Estimates from a network trained on simulations for known or invented materials (not simulated directly)

crystal & symmetry & method & bulk elastic modulus [GPa] \\
\hline
CsAgF2 & Cmc21 & ML-DFT-r2SCAN & 32.2 \\
La$_{10}$Sn$_3$Sb$_4$S$_2$ & P-31m & ML-r2SCAN+rVV10 & 58 \\
NiZr$_2$O$_5$ & P2/c & ML-r2SCAN+U & 180 \\
RbTlCdCl$_6$ & P312 & ML-r2SCAN+rVV10 & 18.4 \\